Calculated results with some random noise added

α-quartz SiO2, one C atom in place of a host O atom immediately neighbouring F on the O sublattice | approximate HSE06 (remark: the host may rearrange around C_O–F_O(+3); C_O–F_O(+3) may not be converged; C_O–F_O(+1) has rearranged away from the named sites) | +3/+1 level, VBM-referenced: 1.51 eV
monoclinic HfO2 (space group P21/c), S_O substitution next to an extra, interstitial N atom | approximate HSE06 (remark: S_O–N_i(+5) can rearrange into a lower defect; S_O–N_i(+5) may not be converged; S_O–N_i(+3) can rearrange into a lower defect; S_O–N_i can rearrange into a lower defect; a level of S_O–N_i may be missing) | +5/+3 level, VBM-referenced: 1.61 eV
wurtzite GaN (space group P63mc), substitutional manganese on the gallium sublattice | approximate HSE06 | +2/+1 thermodynamic level (from VBM): 0.37 eV
HfZrO4 (space group Pc), nearest-neighbour configuration of a single Y atom replacing Hf and a single W atom replacing Hf, an ordered alloy | approximate HSE06 | transition level above valence band (-1/-2): 4.57 eV
hafnon, HfSiO4, F replacing an O atom paired with a Si vacancy | approximate HSE06 (remark: the host may rearrange around F_O–v_Si(+2); a lower state of F_O–v_Si(+2) may be missing; F_O–v_Si(+1) can rearrange into a lower defect; the host may rearrange around F_O–v_Si(+1); F_O–v_Si can rearrange into a lower defect) | transition level above valence band (+2/+1): 1.54 eV
4H-SiC, vacant Si site beside a Ti_Si substitution | approximate HSE06 (remark: Ti_Si–v_Si(0) can rearrange into a lower defect; Ti_Si–v_Si(-1) can rearrange into a lower defect; Ti_Si–v_Si can rearrange into a lower defect) | transition level above valence band (0/-1): 0.86 eV
h-BN (space group P63/mmc), substitutional Si on the B sublattice | approximate HSE06 | transition level above valence band (0/-1): 3.72 eV
wurtzite AlN, H_i interstitial beside titanium in place of one aluminum atom | approximate HSE06 | ε(+2/0) referenced to the valence band edge: 2.46 eV
beta-Si3N4, complex of O replacing a N atom and interstitial H | approximate HSE06 (remark: the host may rearrange around O_N–H_i(-4); some electrons of O_N–H_i(-4) may be the host's own; O_N–H_i(-4) may not be converged) | transition level above valence band (-2/-4): 5.2 eV